Estimated by a model fitted to DFT

Crystal & Symmetry & Case & Theory & Result \\
\hline
4H-SiC & - & Sr_Si + V_Si complex [-4] & estimated r2SCAN & kinetic barrier to long-range diffusion 3.93 eV \\
GaSb & F-43m & Ge in interstitial configuration, q = 0, zinc-blende & surrogate HSE06 & rate-limiting migration barrier 0.67 eV \\
Si3N4 & P63/m & 0 state of B interstitial, β-phase & estimated r2SCAN & activation energy for migration 0.97 eV \\
Si & - & interstitial Ru atoms carrying total charge +1, diamond-cubic & ML-r2SCAN & migration barrier 0.99 eV \\
diamond & - & I_C–V_C complex in charge state -1 & ML-predicted HSE06 & rate-limiting migration barrier 10.32 eV \\
GaP & - & As(i), q = +1, zinc-blende & ML-HSE06 & diffusion barrier 0.66 eV \\
AlN & P63mc & Y in interstitial configuration in the +3 charge state, wurtzite & surrogate HSE06 & migration barrier 1.62 eV \\
Ge & - & Cr_Ge–V_Ge complex [+1], diamond-cubic & ML-predicted r2SCAN & kinetic barrier to long-range diffusion 1.06 eV \\
wurtzite ZnO & - & C(i)(0) & ML-estimated HSE06 & hopping barrier for long-range diffusion 1.98 eV \\
BeO & - & Ga_O + V_O complex [-1], wurtzite & ML-estimated r2SCAN & energy barrier for diffusion (excluding formation) 4.77 eV \\
La2O3 & - & interstitial Br atoms in charge state +1, hexagonal & estimated r2SCAN & diffusion barrier 1.01 eV \\
SrTiO3 & - & As_O + V_O complex in charge state -1, tetragonal & ML-estimated HSE06 & rate-limiting migration barrier 2.92 eV \\
YF3 & Pnma & interstitial Ta atom carrying total charge +5, orthorhombic & ML-predicted r2SCAN & rate-limiting migration barrier 2.4 eV \\
SiGe & F-43m & interstitially diffusing C carrying total charge +2, ordered zinc-blende & ML-predicted r2SCAN & energy barrier for diffusion (excluding formation) 0.83 eV \\
ZrSiO4 & I41/amd & Sb migration by the interstitial mechanism, zircon-type, charge +1 & ML-estimated r2SCAN & kinetic barrier to long-range diffusion 0.42 eV \\
GaAs & - & interstitially diffusing Pd [0], zinc-blende & ML-predicted r2SCAN & migration barrier 0.33 eV \\